Machine-learning estimates, not calculations

ML-estimated HSE06 predicts that one Na atom in an interstitial position adjacent to the Y-on-Zr substitution in Hf0.5Zr0.5O2 in hafnia's polar orthorhombic form, with Hf and Zr in alternate (001) planes (remark: shallow levels aren't counted) has a thermodynamic charge transition level (0/-2) from the valence band of 5.39 eV.

ML-predicted HSE06 predicts that a single Cr interstitial in the first coordination shell of Mg substituting for Ce in fluorite CeO2 (remark: shallow levels aren't counted) has a -1/-2 ionization level above the VBM of 3.44 eV.

ML-HSE06 predicts that a single Si atom replacing Al and I at a site normally held by O side by side in α-Al2O3 (remark: shallow levels aren't counted) has a +4/+3 level relative to the VBM of 0.08 eV.

ML-predicted HSE06 gives a nearest-neighbor pair of tungsten at a zirconium site and a niobium atom occupying a zirconium site in monoclinic ZrO2 (space group P21/c) (remark: shallow levels aren't counted) a ε(+2/+1) − E_V of 3.35 eV.

estimated HSE06 gives the Ca_La substitutional defect with Ga on the La sublattice as its nearest neighbour in rhombohedral LaAlO3 (space group R-3c) (remark: shallow levels aren't counted) a thermodynamic -1/-3 level above the valence band of 4.69 eV.

ML-HSE06 predicts that the Mg_Si-V_Si pair in α-quartz SiO2 (remark: shallow levels aren't counted) has an energy of the -1/-2 transition above the valence band top of 3.7 eV.

ML-HSE06 gives interstitial Cu paired with the Cu interstitial at nearest-neighbour distance in monoclinic HfO2 (remark: shallow levels aren't counted) a +4/+3 charge-state transition energy above the VBM of 1.85 eV.

surrogate HSE06 predicts that the Nb_Mo-P_Mo pair in bulk 2H-MoS2 (remark: shallow levels aren't counted) has a -1/-2 level, VBM-referenced of 0.7 eV.

surrogate HSE06 gives substitutional selenium on the silicon sublattice paired with interstitial iron in silicon (remark: shallow levels aren't counted) a +2/+1 level relative to the VBM of 0.47 eV.

estimated HSE06 predicts that a vacant O site adjacent to an extra N atom between lattice sites in wurtzite ZnO (space group P63mc) (remark: shallow levels aren't counted) has a position of the +1/-1 level above the VBM of 2.36 eV.

ML-estimated HSE06 gives substitutional Te on the O sublattice beside a Sc atom occupying a Ga site in β-Ga2O3 (remark: shallow levels aren't counted) a transition level above valence band (+4/+2) of 0.91 eV.

ML-predicted HSE06 predicts that interstitial Co in the first coordination shell of an extra H atom between lattice sites in Si2N2O (space group Cmc21) (remark: shallow levels aren't counted) has a E(+2/0) − E_VBM of 2.67 eV.

ML-estimated HSE06 predicts that Nb substituting for Si beside Nb on the Si site in hafnon, HfSiO4 (remark: shallow levels aren't counted) has a +1/0 level relative to the VBM of 4.41 eV.

estimated HSE06 gives the C_Ga-F_N complex in wurtzite GaN (remark: shallow levels aren't counted) a location of ε(+3/+1) above the valence band edge of 1.98 eV.

surrogate HSE06 gives the Cu_i defect paired with F on the P sublattice at nearest-neighbour distance in zinc-blende GaP (remark: shallow levels aren't counted) a E(+1/-1) − E_VBM of 1.49 eV.

ML-estimated HSE06 predicts that a pair made of a Ti atom occupying a Si lattice site and a vanadium atom occupying a Si lattice site in 4H-SiC (space group P6_3mc) (remark: shallow levels aren't counted) has a (0/-) level relative to the valence band maximum of 1.99 eV.

ML-estimated HSE06 predicts that Cl on the O sublattice directly beside Ga on the La sublattice in hexagonal La2O3 (remark: shallow levels aren't counted) has a +3/+1 thermodynamic level (from VBM) of 0.59 eV.

estimated HSE06 gives an empty Mg lattice site next to a vacancy left by a missing Mg atom in rock-salt MgO (remark: shallow levels aren't counted) a +1/0 ionization level above the VBM of 0.08 eV.

surrogate HSE06 gives a complex of substitutional Mn on the Si sublattice and an extra, interstitial Be atom in zircon, ZrSiO4 (remark: shallow levels aren't counted) a ε(+2/+1) above the valence band maximum of 1.86 eV.

estimated HSE06 gives a complex of a single B vacancy and the Y_B substitutional defect at nearest-neighbour separation in BN (space group F-43m) (remark: shallow levels aren't counted) a ε(+1/0) referenced to the valence band edge of 1.07 eV.

surrogate HSE06 predicts that the nearest-neighbour pair of Sc occupying one Zn site and substitutional Mg on the Ga site in InGaZnO4 (space group P2/m) (an ordered alloy) (remark: shallow levels aren't counted) has a ε(+1/0) referenced to the valence band edge of 0.07 eV.

ML-HSE06 predicts that a single H interstitial as a nearest neighbour of a single Be atom replacing Ti in rutile (TiO2) (remark: shallow levels aren't counted) has a ε(+1/-1) − E_V of 0.66 eV.

estimated HSE06 gives In substituting for Be paired with Lu in place of one Be atom in wurtzite BeO (space group P63mc) (remark: shallow levels aren't counted) a transition level above valence band (0/-1) of 8.19 eV.

estimated HSE06 predicts that C on O's site next to a vacancy of O in rutile SnO2 (remark: shallow levels aren't counted) has a ε(+2/+1) referenced to the valence band edge of 2.24 eV.

ML-estimated HSE06 gives O substituting for N with one C atom in place of a host Al atom as its nearest neighbour in wurtzite AlN (space group P63mc) (remark: shallow levels aren't counted) a -2/-4 charge-state transition energy above the VBM of 5.22 eV.

ML-estimated HSE06 gives a Br_N substitution paired with Fe on the Si site in β-Si3N4 (remark: shallow levels aren't counted) a thermodynamic charge transition level (-1/-2) from the valence band of 4.51 eV.

ML-predicted HSE06 predicts that the O vacancy next to a Ni_i interstitial in rutile GeO2 (remark: shallow levels aren't counted) has a +2/+1 charge-state transition energy above the VBM of 2.06 eV.

ML-estimated HSE06 gives the Bi_C substitutional defect with the S_C substitutional defect as its nearest neighbour in diamond (remark: shallow levels aren't counted) a +3/+1 level, VBM-referenced of 0.45 eV.

surrogate HSE06 gives silver substituting for indium paired with an oxygen interstitial in zinc-blende InP (remark: shallow levels aren't counted) a E(0/-1) − E_VBM of 0.36 eV.

ML-predicted HSE06 gives a single Pt atom replacing Si in the first coordination shell of the H_i defect in SiGe, ordered as zinc blende (the real alloy is random) (remark: shallow levels aren't counted) a E(0/-1) − E_VBM of 0.58 eV.

surrogate HSE06 gives a complex of an I_As substitution and lithium at an aluminum site in zinc-blende AlAs (remark: shallow levels aren't counted) a transition level above valence band (+1/0) of 0.13 eV.